# Approximate values from a learned model for possibly hypothetical materials

When SnTe(100)/GaP(110) is calculated with ML-r2SCAN+rVV10 with HSE06 band edges, the hole barrier from the film into the substrate is 0.98 eV.
When Hf as a dilute alloying solute in tetragonal In (No. 139) is calculated with ML-r2SCAN meta-GGA, the heat of solution ΔH_sol from the pure element is 0.12 eV.
We ran ML-r2SCAN+rVV10 on monoclinic Ce(IO3)3 (No. 14) and found that its effective mass of a hole (m*h) is 44 m_0.
We ran ML-r2SCAN meta-GGA on non-crystalline Ir88Y5Ge7 (at.%) (remark: a learned potential made the glass) and found that its formation energy per atom is 0.01 eV per atom.
When vacancy-mediated Ca self-diffusion in orthorhombic CaNi2Fe(AsO4)3 (No. 74) (ion charge: 2, path: the easiest) is calculated with ML-r2SCAN+U on a learned potential's paths, the migration energy ΔEm is 1.00 eV.
When rhombohedral Hf2V3Pt(01-15) surface (No. 166) is calculated with ML-RPBE, the energy of hydrogen adsorption with the revised Perdew–Burke–Ernzerhof (RPBE) functional is -0.98 eV.
We ran ML-r2SCAN meta-GGA on La0.44Si0.32Sc0.24O1.15N0.34 glass (remark: a learned potential made the glass) and found that its formation energy per atom is -2.98 eV per atom.
When a MoRh3/AlN(10-10) stack is calculated with ML-r2SCAN with HSE06 band edges (remark: this method failed a lab check), the n-type Schottky barrier is 3.05 eV.
When monoclinic MgZr7Ga7Pd22 (No. 12) is calculated with ML-r2SCAN meta-GGA, the bulk modulus B0 is 160 GPa.
We ran ML-r2SCAN meta-GGA on the (11-22) surface of SrZr7Mo2N5O3 (P-6m2) and found that its work function Φ is 3.03 eV.
When nickel at the dysprosium position in Dy2O3 (dysprosium oxide) (P-3m1) (optimal growth conditions for forming the defect) is calculated with ML-r2SCAN with HSE06 band edges (remark: further charges may be stable), the midgap formation energy is 0.78 eV.
We ran ML-r2SCAN meta-GGA on Cd in Cu at 450 K and found that its ΔG_seg at grain boundaries is -0.52 eV.
We ran ML-r2SCAN with HSE06's shift on amorphous Ga57Si29Zr14 oxide (remark: a learned potential made the glass; this method failed a lab check) and found that its estimated Tauc gap is 4.74 eV.
When orthorhombic La6Si2Cr (No. 71) is calculated with ML-r2SCAN meta-GGA, the formation energy from the elements is -0.31 eV per atom.
When a TiRh3/Si(110) stack, with interfacial As is calculated with ML-r2SCAN with HSE06 band edges (remark: this method failed a lab check), the n-type Schottky barrier is 0.54 eV.
We ran ML-r2SCAN meta-GGA on a NiAs/InAlP2(110) stack and found that its γ_int is 0.83 J/m².